Properties predicted by machine learning for real and hypothetical materials (not calculations)

Calculations on monoclinic lanthanum carbonate fluoride (La(CO3)F) (C2/m) with ML-r²SCAN yield an AU of 2.29.
With ML-r2SCAN+U, we obtain for NaSnPbF5 (R-3m) a net spin moment of 0.000 μB/atom.